Neural-network predictions for possibly hypothetical materials (not calculations)

HgAlAsS (11-20) surface [R3m] by ML-r2SCAN+rVV10 → ionization energy 5.70 eV
a-Si-La-Sn-Mg-O-N (cation ratio Si:La:Sn:Mg = 62:15:12:11, N/(N+O) = 0.44) by ML-r2SCAN+rVV10 (remark: a learned potential made the glass) → Young's modulus 124 GPa
Cs₂TiTl₂PdCl₁₀F₂ [P2₁/m] by ML-r2SCAN+rVV10 → hole mass 2.31 m_e
a-Ga–Te–Se (15 at.% Ga, 9 at.% Te and 76 at.% Se) by ML-hybrid DFT (HSE06) (remark: a learned potential made the glass) → predicted gap without tail states 1.68 eV